Machine-learning estimates, not calculations

ML-HSE run on rutile O2Sn, Mn at the Sn position paired with Ti at the Sn position finished: binding energy (positive if they attract) (between neutral defects) = 0.18 eV